A fitted model's guesses for real and hypothetical materials (not first-principles results):

With ML-LDA, we obtain for a (11-20)-oriented trigonal CrK2BC12 surface (P3m1, #156) a surface formation energy of 1.9 J m⁻².
With ML-PBEsol, we obtain for a (112)-oriented tetragonal GaPt4Mg3 surface (I4/mmm, #139) a surface formation energy of 1.6 J m⁻².
Calculations on a (001)-oriented monoclinic LaRe14GeIr3 surface (C2/m, #12) with ML-r²SCAN yield a surface formation energy of 1.9 J m⁻².
Calculations on the (112) surface of Ga2Ag5Cu5 (Pmmm) with ML-r²SCAN yield a surface formation energy of 1.1 J m⁻².
With ML-r2SCAN+rVV10, we obtain for a (130)-oriented orthorhombic TlBr5 surface (Cmcm, #63) a surface formation energy of 0.1 J m⁻².
Calculations on a (010)-oriented monoclinic Ni3Mg4Sr2F18 surface (Pc, #7) with ML-r²SCAN yield a surface formation energy of 0.7 J m⁻².
Calculations on the (100) surface of Cd5TeSe4 (I-4m2) with ML-r2SCAN+rVV10 yield a surface formation energy of 0.4 J m⁻².
With ML-r²SCAN, we obtain for a (0001)-oriented hexagonal W3Al4N8 surface (P63/mmc, #194) a surface formation energy of 2.2 J m⁻².